Output of a DFT surrogate for possibly hypothetical materials

- SrMnBrF3 (P1): ML-DFT-r2SCAN (remark: without LO-TO splitting) top optical phonon 405 cm-1
- ScTi2N (P63/mmc), (10-10) surface: ML-DFT-r2SCAN surface energy 1.77 J/m2
- La1 Pd6 S4 Se4 Y1 (P6/m): ML-DFT-r2SCAN shear modulus 27.9 GPa
- Be1 Mg1 Sb4 (F222), Mg vacancy migration, path: the easiest: ML-HSE06 on a learned potential's paths migration barrier 1.07 eV
- Fe2 Ge1 S2 Se6 Zn3 (P2_1/c): ML-DFT-PBEsol estimated band gap 0.32 eV
- HfZrS6 homobilayer: ML-r²SCAN+rVV10 (remark: this method failed a lab check) work of separation 0.325 J/m²
- Tl(0001) on PdCoO2(01−12): ML-r²SCAN+rVV10 (remark: this method failed a lab check) work of separation 1.33 J/m²
- Cl2 Dy1 F1 (C2/c), evaluated at temperature T = 300 K: ML-DFT-r2SCAN isotopically pure lattice thermal conductivity 2.08 W/(m K)
- Ca3Rh3NbGe2O14 (P321): ML-DFT-HSE06 electronic permittivity 4.30
- Cu1 Ni4 (I4/m), (110)-oriented surface: ML-DFT-r2SCAN surface energy 2.44 J/m2
- Zr2ScInNi2Ru2 (P4mm): ML-DFT-r2SCAN bulk modulus 158 GPa
- amorphous P0.7Tb0.3O2.2 on GaN: ML-r²SCAN with hybrid band edges (remark: a learned potential made the glass; this method failed a lab check; 4f levels left out) electron barrier 4.23 eV